# Values estimated by a neural network for real and hypothetical materials (not simulated directly)

When Si0.72Zr0.22Te0.06O2 glass is calculated with ML-r²SCAN+rVV10 (remark: a learned potential made the glass), the elastic modulus is 65 GPa.
We ran ML-r²SCAN+rVV10 on B5Ga40Ge29Sb26 glass (remark: a learned potential made the glass) and found that its elastic modulus is 64 GPa.
We ran ML-r²SCAN+rVV10 on Zn0.52Sn0.18Ge0.16Si0.14O1.48 glass (remark: a learned potential made the glass) and found that its elastic modulus is 92 GPa.
When Si0.74Ge0.16Sr0.1O1.9 glass is calculated with ML-r²SCAN+rVV10 (remark: a learned potential made the glass), the elastic modulus is 61 GPa.
When amorphous Al89Zr11 oxynitride with 41% N is calculated with ML-r²SCAN+rVV10 (remark: a learned potential made the glass), the elastic modulus is 183 GPa.
We ran ML-r²SCAN+rVV10 on amorphous C60Si24H16 at 2.221 g/cm³ (remark: a learned potential made the glass) and found that its elastic modulus is 164 GPa.
When B63Fe26Y11 glass is calculated with ML-r2SCAN (remark: a learned potential made the glass; the modulus is about 15% above a fully relaxed glass's), the elastic modulus is 201 GPa.
When amorphous Co82Y9Fe9 is calculated with ML-r2SCAN (remark: a learned potential made the glass; the modulus is about 15% above a fully relaxed glass's), the elastic modulus is 128 GPa.